Values estimated by a neural network:

The (0001) surface of TiMgO3 (P6322) was studied in ML-r2SCAN, where its ionization energy equals 5.91 eV.
Within ML-r2SCAN+rVV10, the (101) Sn₂NI surface (C2/c, monoclinic) is found to have an ionization energy of 4.66 eV.